ML-r2SCAN meta-GGA predicts that the (110) surface plane of HoAg4In (F-43m, no. 216) has a work function of 4.1 eV.
ML-HSE06 with spin–orbit coupling gives the GeSn (12.5% Sn)/SiGe (93.75% Ge) interface, coherently strained to (001)-oriented Ge (remark: this method failed a lab check) a CBO (Si0.0625Ge0.9375 relative to Ge0.875Sn0.125) of 0.1 eV.
ML-HSE06 with spin–orbit coupling gives the AlGaAs (43.75% Al)/GeSn (9.375% Sn) interface, coherently strained to (110)-oriented ZnSe (remark: this method failed a lab check) a VBO (Al0.4375Ga0.5625As relative to Ge0.90625Sn0.09375) of -1.1 eV.
ML-r²SCAN+rVV10 with HSE06 band edges gives a manganese dopant on a germanium site in ordered Sn0.125Ge0.875Te (R3m, no. 160) (remark: further charges may be stable) a (0/-) charge transition level above the VBM of 0.4 eV.